Estimated by a model fitted to DFT

formula, case, functional, energy barrier for diffusion (excluding formation) [eV]
MgO, "Bi on interstitial sites in charge state +1, rock-salt", ML-r2SCAN, 1.04